{"formula": "SrLaBiSe4", "sg": "P2/m", "xc": "ML-r2SCAN with spin–orbit coupling", "SOC-induced valence-band spin splitting [meV]": 0.00}
{"formula": "monoclinic La₅O₄F₇", "sg": "C2, #5", "xc": "ML-r2SCAN with spin–orbit coupling", "SOC-induced valence-band spin splitting [meV]": 0.67}
{"formula": "Zn14Ga7Sb7CN29", "sg": "P-1", "xc": "ML-r2SCAN with spin–orbit coupling", "SOC-induced valence-band spin splitting [meV]": 0.00}
{"formula": "triclinic C₂₀H₁₆BrIO", "sg": "P1̄, #2", "xc": "ML-r2SCAN with spin–orbit coupling", "SOC-induced valence-band spin splitting [meV]": 0.00}
{"formula": "cubic Li₄Br₃F", "sg": "Pm3̄m, #221", "xc": "ML-r2SCAN with spin–orbit coupling", "SOC-induced valence-band spin splitting [meV]": 0.00}
{"formula": "hexagonal Ba₃MgTiWO₉", "sg": "P6₃mc, #186", "xc": "ML-r2SCAN with spin–orbit coupling", "SOC-induced valence-band spin splitting [meV]": 0.03}
{"formula": "triclinic C₂₄H₂₈N₂", "sg": "P1̄, #2", "xc": "ML-r2SCAN with spin–orbit coupling", "SOC-induced valence-band spin splitting [meV]": 0.00}
{"formula": "triclinic C₉H₁₄CdN₃NaO₁₀", "sg": "P1̄, #2", "xc": "ML-r2SCAN with spin–orbit coupling", "SOC-induced valence-band spin splitting [meV]": 0.00}
{"formula": "monoclinic HfTeS₄", "sg": "P2/m, #10", "xc": "ML-r2SCAN with spin–orbit coupling", "SOC-induced valence-band spin splitting [meV]": 0.00}
{"formula": "C2H6SrN4O5", "sg": "P2221", "xc": "ML-r2SCAN with spin–orbit coupling", "SOC-induced valence-band spin splitting [meV]": 0.03}
{"formula": "CsLiO", "sg": "Pnma", "xc": "ML-r2SCAN with spin–orbit coupling", "SOC-induced valence-band spin splitting [meV]": 0.00}
{"formula": "rhombohedral Zn₂C₂O₆", "sg": "R3̄, #148", "xc": "ML-r2SCAN with spin–orbit coupling", "SOC-induced valence-band spin splitting [meV]": 0.00}
{"formula": "monoclinic C₄H₂CsSe₃O₄", "sg": "P2₁/c, #14", "xc": "ML-r2SCAN with spin–orbit coupling", "SOC-induced valence-band spin splitting [meV]": 0.00}
{"formula": "triclinic C₂₀H₃₄N₄O₁₈Np₂", "sg": "P1̄, #2", "xc": "ML-r2SCAN with spin–orbit coupling", "SOC-induced valence-band spin splitting [meV]": 0.00}
{"formula": "orthorhombic Ba₃AlSb₃", "sg": "Cmce, #64", "xc": "ML-r2SCAN with spin–orbit coupling", "SOC-induced valence-band spin splitting [meV]": 0.00}
{"formula": "monoclinic Lu₂CuB₄O₁₀", "sg": "P2₁/c, #14", "xc": "ML-r2SCAN with spin–orbit coupling", "SOC-induced valence-band spin splitting [meV]": 0.00}
{"formula": "orthorhombic Cs₂Li₁₄Sn₃O₁₄", "sg": "Immm, #71", "xc": "ML-r2SCAN with spin–orbit coupling", "SOC-induced valence-band spin splitting [meV]": 0.00}
{"formula": "monoclinic Rb₂HgS₂", "sg": "P2₁/c, #14", "xc": "ML-r2SCAN with spin–orbit coupling", "SOC-induced valence-band spin splitting [meV]": 0.00}
{"formula": "monoclinic TaNb₃Pb₂O₁₂", "sg": "C2/c, #15", "xc": "ML-r2SCAN with spin–orbit coupling", "SOC-induced valence-band spin splitting [meV]": 0.00}
{"formula": "triclinic C₉H₁₃NO₃", "sg": "P1̄, #2", "xc": "ML-r2SCAN with spin–orbit coupling", "SOC-induced valence-band spin splitting [meV]": 0.00}
{"formula": "hexagonal Tl₅AcTe₄", "sg": "P6₃mc, #186", "xc": "ML-r2SCAN with spin–orbit coupling", "SOC-induced valence-band spin splitting [meV]": 14.56}
{"formula": "orthorhombic Sn₂Sb₂Se₅", "sg": "Ima2, #46", "xc": "ML-r2SCAN with spin–orbit coupling", "SOC-induced valence-band spin splitting [meV]": 76.06}
{"formula": "tetragonal Na₂CaGeSe₄", "sg": "I4̄, #82", "xc": "ML-r2SCAN with spin–orbit coupling", "SOC-induced valence-band spin splitting [meV]": 3.75}
{"formula": "triclinic KNiClO₆", "sg": "P1, #1", "xc": "ML-r2SCAN with spin–orbit coupling", "SOC-induced valence-band spin splitting [meV]": 6.65}